According to ML-HSE06+SOC, the Al0.1875Ga0.8125As0.3125Sb0.6875/Al0.125Ga0.875Sb heterojunction, (001) orientation, at the in-plane lattice constant of InAs0.25P0.75 (remark: this method failed a lab check) has a barrier height for electrons going from Al0.1875Ga0.8125As0.3125Sb0.6875 to Al0.125Ga0.875Sb of 0.21 eV.
According to ML-HSE06+SOC, the GaAs0.3125P0.6875/MgS heterojunction, (001) orientation, at the in-plane lattice constant of Al0.375Ga0.625P (remark: this method failed a lab check) has a barrier height for electrons going from GaAs0.3125P0.6875 to MgS of 0.09 eV.
At the ML-HSE06+SOC level, the MgSe/In0.5Al0.3125Ga0.1875As0.8125P0.1875 heterojunction, (001) orientation, at the in-plane lattice constant of InP (remark: this method failed a lab check) shows a barrier height for electrons going from MgSe to In0.5Al0.3125Ga0.1875As0.8125P0.1875 of -0.61 eV.
At the ML-HSE06+SOC level, Si0.8125Ge0.15625Sn0.03125/Si0.4375Ge0.5Sn0.0625 on Ge(001) (remark: this method failed a lab check) shows a barrier height for electrons going from Si0.8125Ge0.15625Sn0.03125 to Si0.4375Ge0.5Sn0.0625 of 0.40 eV.
According to ML-HSE06+SOC, the Zn0.5625Mg0.4375Se0.9375Te0.0625/In0.875Al0.125P heterojunction, (001) orientation, at the in-plane lattice constant of InAs (remark: this method failed a lab check) has a barrier height for electrons going from Zn0.5625Mg0.4375Se0.9375Te0.0625 to In0.875Al0.125P of -0.35 eV.
According to ML-HSE06+SOC, the In0.5625Al0.4375As/In0.5625Al0.4375As0.75P0.25 heterojunction, (001) orientation, at the in-plane lattice constant of In0.375Al0.625As (remark: this method failed a lab check) has a barrier height for electrons going from In0.5625Al0.4375As to In0.5625Al0.4375As0.75P0.25 of 0.10 eV.
According to ML-HSE06+SOC, the Si0.6875Ge0.3125/Si0.71875Ge0.15625Sn0.125 heterojunction, (001) orientation, at the in-plane lattice constant of Si0.21875Ge0.78125 (remark: this method failed a lab check) has a barrier height for electrons going from Si0.6875Ge0.3125 to Si0.71875Ge0.15625Sn0.125 of 0.15 eV.
According to ML-HSE06+SOC, In0.5Ga0.5P/In0.25Ga0.75P on GaAs(001) (remark: this method failed a lab check) has a barrier height for electrons going from In0.5Ga0.5P to In0.25Ga0.75P of 0.07 eV.